Estimated by a model fitted to DFT

MgPd (110) grown on CsBr (110) | ML-r²SCAN+rVV10 (remark: this method failed a lab check: work of separation) | work per unit area to separate the interface into two free surfaces: 0.46 J m⁻²
Ta₂Se (001) grown on AgInO₂ (011̄2) | ML-r²SCAN+rVV10 (remark: this method failed a lab check: work of separation) | work per unit area to separate the interface into two free surfaces: 0.71 J m⁻²
ZrN (100) grown on AuZn (110) | ML-r²SCAN+rVV10 | work per unit area to separate the interface into two free surfaces: 2.02 J m⁻²
Ti₅Te₄ (110) grown on SbI₃ (101̄1) | ML-r²SCAN+rVV10 (remark: this method failed a lab check: work of separation) | work per unit area to separate the interface into two free surfaces: 0.46 J m⁻²
Mo (100) grown on HfIr₃ (100) | ML-r²SCAN+rVV10 | work per unit area to separate the interface into two free surfaces: 5.84 J m⁻²
Y₂BiO₂ (001) grown on Nd₂O₃ (0001) | ML-r²SCAN+rVV10 (remark: this method failed a lab check: work of separation) | work per unit area to separate the interface into two free surfaces: 1.43 J m⁻²
R-3m Y2C(0001) on Pm-3m TiTc(100) | ML-r²SCAN+rVV10 | work per unit area to separate the interface into two free surfaces: 3.18 J m⁻²
TiN (100) grown on TiSe₂ (0001) | ML-r²SCAN+rVV10 | work per unit area to separate the interface into two free surfaces: 1.2 J m⁻²
Mo (110) grown on NbSe₃ (101̄) | ML-r²SCAN+rVV10 | work per unit area to separate the interface into two free surfaces: 1.98 J m⁻²
P4/mmm MnIr(110) on I222 Ag2BaSnSe4(001) | ML-r²SCAN+rVV10 (remark: this method failed a lab check: work of separation) | work per unit area to separate the interface into two free surfaces: 1.97 J m⁻²
CuAl₂ (101) grown on HfGe₂ (010) | ML-r²SCAN+rVV10 | work per unit area to separate the interface into two free surfaces: 2.33 J m⁻²
Pm-3m Ba3SnO(110) on F-43m GaAs(110) | ML-r²SCAN+rVV10 (remark: this method failed a lab check: work of separation) | work per unit area to separate the interface into two free surfaces: 0.96 J m⁻²
HfSiO₄ (110) grown on ErNiSb (110) | ML-r²SCAN+rVV10 | work per unit area to separate the interface into two free surfaces: 1.42 J m⁻²
interface between Ag (001) and Y-terminated YB₂ (112̄1) | ML-r²SCAN+rVV10 (remark: this method has passed no lab check, and failed one on pairs that react) | reversible work per unit area to separate the interface into two free surfaces: 1.93 J m⁻²
LaS (100) grown on hexagonal CdSe (101̄0) | ML-r²SCAN+rVV10 (remark: this method failed a lab check: work of separation) | work per unit area to separate the interface into two free surfaces: 0.9 J m⁻²
TiSi₂ (001) (Cmcm) grown on Pd₃Te₂ (010) | ML-r²SCAN+rVV10 | work per unit area to separate the interface into two free surfaces: 2.43 J m⁻²
LaCd (110) grown on hexagonal NbN (101̄0) | ML-r²SCAN+rVV10 | work per unit area to separate the interface into two free surfaces: 2.46 J m⁻²
Fm-3m Cu(110) on F-43m YNiSb(100) | ML-r²SCAN+rVV10 (remark: this method failed a lab check: work of separation) | work per unit area to separate the interface into two free surfaces: 2.44 J m⁻²
BaSiO₃ (001) grown on NaCl (100) | ML-r²SCAN+rVV10 | work per unit area to separate the interface into two free surfaces: 0.36 J m⁻²
interface between Al₃Sc (111) and Nb₂O₅ (110) | ML-r²SCAN+rVV10 (remark: this method failed a lab check: a work of adhesion's change between two substrates) | reversible work per unit area to separate the interface into two free surfaces: 1.63 J m⁻²
TaRu (110) grown on BAsO₄ (100) | ML-r²SCAN+rVV10 (remark: this method failed a lab check: work of separation) | work per unit area to separate the interface into two free surfaces: 3.28 J m⁻²
CaAg (001) grown on trigonal GeO₂ (101̄0) | ML-r²SCAN+rVV10 (remark: this method failed a lab check: work of separation) | work per unit area to separate the interface into two free surfaces: 3.16 J m⁻²
cubic GeTe (100) grown on ZrCoBi (100) | ML-r²SCAN+rVV10 | work per unit area to separate the interface into two free surfaces: 1.96 J m⁻²
Pm-3m SrTl(110) on Fm-3m Rh2P(110) | ML-r²SCAN+rVV10 | work per unit area to separate the interface into two free surfaces: 2.57 J m⁻²